To the reader: each result here is what a machine-learned model estimates the named functional would give, not a calculation or measurement. Some random noise has been added.

If estimated r2SCAN is used for a film of Ru(0001) on YVO4(100) with 1.0e15 Cl atoms per square centimetre at the interface (remark: not checked against measurements), the resulting relaxed separation work (lower of the values for leaving the impurity on the film or on the substrate) is 0.16 J/m2.
For the Cu (fcc)/Si(001) heterointerface hosting a single Sb atom replacing Si (remark: an idealized interface), the dopant segregation energy (best interface site relative to the semiconductor interior, negative if the interface is preferred) at the estimated r2SCAN level of theory is about -0.89 eV.
Entry for the TiN(001)/quartz-type SiO2(0001) interface after the addition of an amount of P equivalent to 0.54 ML (remark: this method failed a lab check: a work of adhesion's change between two substrates): estimated r2SCAN+rVV10 relaxed adhesion energy (work per area to split the interface, minimized over which surface keeps the impurity) = 0.3 J/m2.
What does estimated r2SCAN give for the relaxed work of separation (impurity left on the energetically preferred surface) of the Au(111)-on-LaGaO3(010) interface carrying 13.3 atoms/nm² of S (remark: not checked against measurements)? about 0.1 J/m2.
For a system consisting of interstitial O next to interstitial Ti in diamond-cubic Ge (Fd-3m), the estimated HSE06 binding energy for neutral defects (isolated defects minus complex) is 1.5 eV.
Density functional theory with estimated HSE06 puts the complex binding energy (neutral pair from neutral constituents, positive means attraction) for a Ca_Ge-Pd_Si pair in zinc-blende SiGe (F-43m, alloy in an ordered configuration) at 2.30 eV.
In this work, the segregation energy (energy change on moving the dopant from inside the semiconductor to its most stable interface site) for one Ag atom in an interstitial position in the interfacial region of Hf5Si3/Si(111) (remark: an idealized interface) at the estimated r2SCAN level is -1.5 eV.
The table lists the estimated HSE06 E_bind (> 0 is attractive) for neutral defects for the Ru interstitial adjacent to the Ti self-interstitial in rutile (TiO2) as -1.6 eV.
Checked the estimated r2SCAN interfacial work of separation for corundum-type Al2O3(11-20) covered first with 9.4 B atoms per square nanometre and then with Cu(111) (remark: not checked against measurements) and got about 1.05 J/m2.
Going by estimated r2SCAN, the separation energy per unit area (after relaxation, impurity kept on the side that minimizes the energy) for the Co(0001)/Al-terminated LiAlO2(101) interface after the addition of 9.6 atoms/nm² of Al (remark: not checked against measurements) should be about 2.0 J/m2.
This section concerns the NBe2V cluster in Si, whose overall cluster binding energy (all species neutral, positive when more stable than the fully separated parts) in estimated HSE06 is about 5.28 eV.
In this work, the minimum segregation energy (interface minus semiconductor interior, at the most favourable site) for N at an interstitial site at the plane of contact between Bi and Ge(001) (remark: an idealized interface) at the estimated r2SCAN level is -1.41 eV.
Question: For Nb on Ge's site next to W on Ge's site in diamond-cubic Ge (Fd-3m), what is the E_bind (neutral pair from neutral constituents, positive means attraction) in estimated HSE06? Answer: 2.2 eV.
Estimated dopant segregation energy (positive if the dopant prefers the semiconductor interior to every interface site) for the Co (hcp)/Ge(110) heterointerface hosting an interstitial Mn atom (remark: an idealized interface) (estimated r2SCAN): about -3.36 eV.
[estimated HSE06] The E$_{b}$ for neutral pair from neutral constituents (energy cost of separating the pair) for B on Al's site next to interstitial Al in α-Al2O3 (R-3c) is 2.9 eV.
The estimated HSE06 value of the pairing energy (energy released on pairing) for neutral defects for Hf on Si's site next to interstitial C in zinc-blende SiGe (F-43m, an ordered alloy) is 1.7 eV.
Note on a Hf-on-W substitution next to Mn at an interstitial site in tungstenite (S2W) (P63/mmc, #194): binding energy E_b (> 0 is attractive) for neutral defects with estimated HSE06 is about 2.0 eV.
